{"compound": "Ti2VGa3As2O16", "space_group": "P-3", "method": "ML-r2SCAN+U", "elastic stiffness constant C33 [GPa]": 339}
{"compound": "Ti2NbAlO2", "space_group": "P63/mmc", "method": "ML-DFT-PBEsol", "crystallographic density Dx [g/cm3]": 5.59}
{"compound": "AgCaRhF6", "space_group": "P-31c", "method": "ML-DFT-r2SCAN", "F_vib including zero-point energy at 200 K [meV atom⁻¹]": 28.8}
{"compound": "CaSnF6", "space_group": "Cmme", "method": "ML-r2SCAN shifted to the HSE06 gap", "RI at 589 nm": 1.43}